compound & space group & case & functional & result \\
\hline
Sr₂MnTi₂O₇ & P-42₁m, no. 113 & (2 2 1) slab & ML-DFT (r2SCAN) & specific surface energy 0.98 J m⁻² \\
Sr₅CuAg & C2/c, no. 15 & - & ML-DFT (r2SCAN) & predicted E_gap 0.00 eV \\